Learned estimates of DFT results for materials that may not exist (not calculations):

ML-HSE06 predicts that a (01-15)-oriented CuF3Fr surface in R-3m, No. 166 (from the bulk band edges) has an E_vac − E_VBM of 7.50 eV.

ML-r2SCAN gives a crystalline HfN/a-ZrO2 gate stack, with 4.5 O/nm² at the interface (remark: a learned potential made the glass) a work per unit area to separate the interface without relaxation of 5.53 J/m2.

ML-r2SCAN gives Ga6Rh5Ru in Immm, No. 71 a bulk modulus B of 216 GPa.

ML-HSE06+D3 gives Sb4O2TeSeS2 in Cm (remark: without LO-TO splitting) a highest phonon wavenumber at q = 0 (without LO–TO splitting) of 597 cm⁻¹.

ML-r²SCAN+rVV10 predicts that amorphous Ti0.61Si0.29Ca0.1Ox (remark: a learned potential made the glass) has a dens. of 3.29 g/cm³.

ML-HSE06 + spin-orbit coupling gives InAlSb (In fraction 0.5)/GaAs, coherently strained to (110)-oriented GaSb (remark: this method failed a lab check) a conduction band lineup (GaAs measured from In0.5Al0.5Sb) of -1.15 eV.

ML-r2SCAN predicts that CsNZr2 in Pmmn, No. 59 has an estimated band gap of 0.00 eV.

ML-r2SCAN predicts that a (001)-oriented B4O12Sc3Sm surface in C2/c, No. 15 (from the bulk band edges) (remark: 4f levels left out) has an E_vac − E_VBM of 6.97 eV.

ML-r2SCAN predicts that ErNi10Pt2Te3V2 in Amm2, No. 38 has a plasma energy of 2.10 eV.

ML-r2SCAN gives the (010) surface of NbPdP in Pnma a workfunction of 4.48 eV.

ML-r²SCAN+U predicts that Ni4O12P3 in I-42d, No. 122 has a plasma energy of 0.62 eV.

ML-r²SCAN+rVV10 with HSE06 band edges gives the Ca2N/1L HfSe2 contact (remark: this method failed a lab check) an electron injection barrier of 0.07 eV.

ML-r2SCAN predicts that a crystalline Zr3ScN4/a-Al2O3 gate stack, with 2 O/nm² at the interface (remark: a learned potential made the glass; this method failed a lab check) has an effective gate work function φm,eff of 3.92 eV.

ML-r2SCAN gives a (20-21)-oriented Mg6N7Ti8 surface in P-31m, No. 162 a workfunction of 3.46 eV.

ML-r²SCAN with HSE06's shift predicts that amorphous SiGeZrOx (Si:Ge:Zr = 71:17:12) (remark: a learned potential made the glass; this method failed a lab check) has an estimated Tauc gap of 6.14 eV.

ML-r²SCAN+rVV10 gives B4Cr4F4H16 in P21/m, No. 11 a bulk modulus B of 23.2 GPa.